Learned estimates of DFT results for possibly hypothetical materials (not first-principles results):

[ML-DFT (r2SCAN)] Ba12Ag6Rh [Im-3, No. 204]: estimated Eg = 0.0 eV
[ML-DFT (r2SCAN)] ErNp4MnO13 (0001) [R-3m, No. 166] (remark: 4f levels left out): ionisation energy = 5.4 eV
[ML-DFT (r2SCAN)] NaCaMnInSe4 [Imma, No. 74] (remark: without LO-TO splitting): highest-frequency Γ mode without LO–TO splitting = 235 1/cm
[ML-hybrid DFT (HSE06)] Na3Sn2ClF6 [R-3c, No. 167]: estimated Eg = 4.3 eV
[ML-DFT (r2SCAN)] Ag2Bi2SiO6 [C2/m, No. 12], at 300 K: lattice thermal conductivity without isotope scattering = 2.4 W/m-K
[ML-r2SCAN with HSE06 band edges] LaCu2–6H-SiC(000-1) interface (remark: this method failed a lab check): electron barrier height = 2.0 eV
[ML-r2SCAN+rVV10] ZnHgTe2 [R3m], Hg and Zn on each other's sites, charge: 0: antisite pair formation energy (nearby sites) = 0.0 eV
[ML-r2SCAN and r2SCAN+rVV10] Ba2ZnAs2 [Ibam, No. 72]: ε_inf = 9
[ML-DFT (r2SCAN)] IrRuGa4 (20-21) [P-6m2, No. 187]: surface energy σ = 1.3 J/m2
[ML-DFT (r2SCAN)] Er3Si5–ZnO(10-10) interface: specific interfacial energy = -3.6 J/m2
[ML-r2SCAN+rVV10 with HSE06 band edges] HoTl(111) contact to KNdTe2(0001) (remark: this method failed a lab check; 4f levels left out): electron barrier height = 0.3 eV
[ML-r2SCAN+rVV10 with HSE06 band edges] ThTe(100) contact to Ca2Sn(001) (remark: this method failed a lab check): electron barrier height = 0.4 eV
[ML-DD-RSH-CAM] La2AgInS5 [Cmc21, No. 36], Vac(La) center (remark: further charges may be stable): acceptor level (0/−) above Ev = 0.5 eV
[ML-DFT (r2SCAN)] MgCu2Ni3P [R-3m, No. 166]: electron-phonon resistivity at 300 K = 14 micro-ohm cm
[ML-r2SCAN+rVV10 with HSE06 band edges] BaF2(111) grown on Bi2Te2Se(0001), coincidence cell 2: valence band step from the substrate to the film = -3.8 eV
[ML-DFT (r2SCAN)] Hf3Ta2Ir3 [P63/mcm]: ωp = 2.9 eV